| Compound | Functional | Interface energy E_int [J m⁻²] |
|---|---|---|
| Na on InGaP2(110) | ML-r²SCAN | -0.6 |
| PtSi on ZnSe(110) | ML-r²SCAN | 1.1 |